Surrogate-model predictions

Q: What does ML-predicted r²SCAN+rVV10 give for monoclinic HfO2(10-1)/rhombohedral Th3N4(0001)?
A: The work of separation is 1.96 J/m².

Task: estimate the ML-predicted r²SCAN+rVV10 result for hexagonal Sc5Si3(10-10)/tetragonal TiAl(110).
Answer: work of separation 2.77 J/m²

Q: What does ML-predicted r²SCAN+rVV10 give for R-3 ZnPtF6(01-12) on P42/mnm MgF2(110)?
A: The work of separation is 0.43 J/m².

Task: estimate the ML-predicted r²SCAN+rVV10 result for cubic Nb(111)/cubic Rh(111).
Answer: work of separation 4.87 J/m²

Q: What does ML-predicted r²SCAN+rVV10 give for tetragonal CoSn2(110)/cubic ScB12(111)?
A: The work of separation is 2.94 J/m².

Q: What does ML-predicted r²SCAN+rVV10 give for trigonal MgBr2(0001)/monoclinic Ga2Se3(010)?
A: The work of separation is 0.16 J/m².

Q: What does ML-predicted r²SCAN+rVV10 give for P41212 MgAs4(101) on Pmc21 InGaN2(010) [wurtzite (10-10)]?
A: The work of separation is 1.52 J/m².

Q: What does ML-predicted r²SCAN+rVV10 give for tetragonal In(101)/cubic ZnTe(100) (remark: this method failed a lab check: work of separation)?
A: The work of separation is 0.66 J/m².

Q: What does ML-predicted r²SCAN+rVV10 give for cubic K2Te(110)/orthorhombic SrZnO2(001)?
A: The work of separation is 0.91 J/m².

Q: What does ML-predicted r²SCAN+rVV10 give for cubic HfMo2(110)/cubic YH2(110)?
A: The work of separation is 2.92 J/m².

Q: What does ML-predicted r²SCAN+rVV10 give for orthorhombic MoO3(100)/trigonal MgO2H2(0001)?
A: The work of separation is 0.49 J/m².

Task: estimate the ML-predicted r²SCAN+rVV10 result for cubic ScAl3(110)/orthorhombic Zr3AlN(021).
Answer: work of separation 2.86 J/m²

Task: estimate the ML-predicted r²SCAN+rVV10 result for orthorhombic Cu3Al(001)/orthorhombic Cu2MgSiSe4(010) (remark: this method failed a lab check: work of separation).
Answer: work of separation 1.02 J/m²

Task: estimate the ML-predicted r²SCAN+rVV10 result for Pd(001)/rock salt-type LiCl(110) (remark: this method failed a lab check: a work of adhesion's change between two substrates).
Answer: work of separation 0.76 J/m²

Q: What does ML-predicted r²SCAN+rVV10 give for rhombohedral KNdTe2(0001)/tetragonal MgF2(101)?
A: The work of separation is 0.27 J/m².

Q: What does ML-predicted r²SCAN+rVV10 give for TiSi2(111) [Fddd]/rhombohedral PtCoO2(0001)?
A: The work of separation is 5.61 J/m².

Task: estimate the ML-predicted r²SCAN+rVV10 result for orthorhombic SrTa2O6(001)/orthorhombic YScO3(100).
Answer: work of separation 1.73 J/m²

Task: estimate the ML-predicted r²SCAN+rVV10 result for cubic Au(110)/tetragonal Pt3Ge(101).
Answer: work of separation 2.53 J/m²

Task: estimate the ML-predicted r²SCAN+rVV10 result for rhombohedral CuInO2(11-20)/rhombohedral B(01-12).
Answer: work of separation 3.11 J/m²

Q: What does ML-predicted r²SCAN+rVV10 give for hexagonal InN(10-10)/tetragonal Cu2CdGeSe4(001)?
A: The work of separation is 1.06 J/m².

Task: estimate the ML-predicted r²SCAN+rVV10 result for Ni(001)/TiSi2(001) (C54 type) (remark: this method has passed no lab check, and failed one on pairs that react).
Answer: work of separation 5.1 J/m²

Q: What does ML-predicted r²SCAN+rVV10 give for Fd-3m Bi2Ru2O7(111) on R-3m TlBiS2(0001) (remark: this method failed a lab check: work of separation)?
A: The work of separation is 0.4 J/m².

Q: What does ML-predicted r²SCAN+rVV10 give for cubic YMg(110)/cubic GaP(110) (remark: this method failed a lab check: work of separation)?
A: The work of separation is 2.48 J/m².

Task: estimate the ML-predicted r²SCAN+rVV10 result for hexagonal KSnAs(10-10)/cubic MgO(100).
Answer: work of separation 0.41 J/m²